Within ML-HSE06 with spin–orbit coupling, the junction between GaSb0.6875As0.3125 and CdTe0.5Se0.5, strained to GaSb (001) (remark: this method failed a lab check) is found to have a conduction-band edge of CdSe0.5Te0.5 above that of GaAs0.3125Sb0.6875 of -0.02 eV.
the junction between GaSb0.125P0.875 and AlP0.75As0.25, strained to GaP (001) was studied in ML-HSE06 with spin–orbit coupling (remark: this method failed a lab check), where its conduction-band edge of AlAs0.25P0.75 above that of GaP0.875Sb0.125 equals -0.51 eV.
the junction between AlSb0.9375As0.0625 and Ga0.125In0.875As, strained to InP (001) was studied in ML-HSE06 with spin–orbit coupling (remark: this method failed a lab check), where its conduction-band edge of In0.875Ga0.125As above that of AlAs0.0625Sb0.9375 equals -1.05 eV.
In0.5Al0.125Ga0.375As/In0.125Al0.1875Ga0.6875As0.8125P0.1875 on GaAs(001) was studied in ML-HSE06 with spin–orbit coupling (remark: this method failed a lab check), where its conduction-band edge of In0.125Al0.1875Ga0.6875As0.8125P0.1875 above that of In0.5Al0.125Ga0.375As equals 0.39 eV.
Within ML-HSE06 with spin–orbit coupling, the junction between Ga0.8125In0.1875Sb and Al0.875Ga0.125As0.1875Sb0.8125, strained to InP (001) (remark: this method failed a lab check) is found to have a conduction-band edge of Al0.875Ga0.125As0.1875Sb0.8125 above that of In0.1875Ga0.8125Sb of 0.12 eV.
Within ML-HSE06 with spin–orbit coupling, the junction between AlP and AlP0.4375As0.5625, strained to GaAs (001) (remark: this method failed a lab check) is found to have a conduction-band edge of AlAs0.5625P0.4375 above that of AlP of 0.23 eV.
the junction between Ga0.8125In0.1875N and Ga0.375Al0.625N, strained to GaN (0001) was studied in ML-HSE06 with spin–orbit coupling (remark: this method failed a lab check), where its conduction-band edge of Al0.625Ga0.375N above that of In0.1875Ga0.8125N equals 1.28 eV.
Within ML-HSE06 with spin–orbit coupling, the junction between Mg0.6875Hg0.3125Se and CdSe0.4375S0.5625, strained to GaSb (110) (remark: this method failed a lab check) is found to have a conduction-band edge of CdS0.5625Se0.4375 above that of Hg0.3125Mg0.6875Se of -0.23 eV.
Within ML-HSE06 with spin–orbit coupling, the junction between Hg0.1875Zn0.3125Mg0.5S and Al0.6875In0.3125P, strained to GaAs (001) (remark: this method failed a lab check) is found to have a conduction-band edge of In0.3125Al0.6875P above that of Hg0.1875Zn0.3125Mg0.5S of 0.21 eV.
Sn/Si0.625Ge0.375 on Ge(110) was studied in ML-HSE06 with spin–orbit coupling (remark: this method failed a lab check), where its conduction-band edge of Si0.625Ge0.375 above that of Sn equals 0.00 eV.
the junction between Ga0.25Al0.75P and Al0.25Ga0.75As0.25P0.75, strained to Al0.125Ga0.875P (001) was studied in ML-HSE06 with spin–orbit coupling (remark: this method failed a lab check), where its conduction-band edge of Al0.25Ga0.75As0.25P0.75 above that of Al0.75Ga0.25P equals 0.31 eV.
In0.625Al0.375As0.625Sb0.375/AlAs0.5Sb0.5 on In0.375Ga0.625As(001) was studied in ML-HSE06 with spin–orbit coupling (remark: this method failed a lab check), where its conduction-band edge of AlAs0.5Sb0.5 above that of In0.625Al0.375As0.625Sb0.375 equals 0.28 eV.